Estimates from a network trained on simulations for possibly hypothetical materials

In0.625Ga0.375As0.9375P0.0625/In0.75Al0.25As0.5P0.5, strained to InP (001) by ML-HSE06 with spin–orbit coupling (remark: this method failed a lab check) -> conduction band discontinuity ΔE_c (positive if higher in the second layer) 0.45 eV
Si0.15625Ge0.84375/Si0.8125Ge0.1875, strained to Si0.0625Ge0.9375 (001) by ML-HSE06 with spin–orbit coupling (remark: this method failed a lab check) -> conduction band discontinuity ΔE_c (positive if higher in the second layer) -0.65 eV
Ge/GaAs0.3125P0.6875 on Si(110) by ML-HSE06 with spin–orbit coupling (remark: this method failed a lab check) -> conduction band discontinuity ΔE_c (positive if higher in the second layer) 0.38 eV
In0.0625Ga0.9375Sb/In0.75Al0.25Sb, strained to In0.75Al0.25Sb (001) by ML-HSE06 with spin–orbit coupling (remark: this method failed a lab check) -> conduction band discontinuity ΔE_c (positive if higher in the second layer) 0.38 eV